We used a machine-learned model to estimate what the named method would give for every value below; these are not calculations or measurements. Some random noise has been added.

For WSi2 (MoSi2 type) on Ge(110) with a substitutional S atom at the interface (remark: an idealized interface), the bulk-to-interface segregation energy expected from ML-estimated r2SCAN is -2.6 eV.
The ML-estimated r2SCAN+rVV10 number for the work of separation (relaxed, with the impurity staying on whichever surface gives the lower energy) of Ce(001) bonded to TaSi2(10-11) (C40 structure) with O at an areal density of 9.0 nm^-2 in between (remark: this method has passed no lab check, and failed one on pairs that react) is about 1.27 J/m2.
For an extra Al atom between lattice sites at the interface between PtGe and Si(111) (remark: an idealized interface), we find the ML-estimated r2SCAN segregation energy per atom (most stable interface position minus a position inside the semiconductor) to be about -2.6 eV.
Within ML-estimated HSE06, the binding energy (separated minus paired, all defects neutral) for an interstitial Cu atom and the Zr interstitial in adjacent positions in the litharge-type SnO lattice comes to about 0.5 eV.
With exchange and correlation described by ML-estimated HSE06, the pair dissociation energy (energy needed to split the neutral pair into isolated neutral defects) for the Mn interstitial paired with the Fe-on-Ge substitution at nearest-neighbour distance in Ge (Fd-3m) is 2.4 eV.
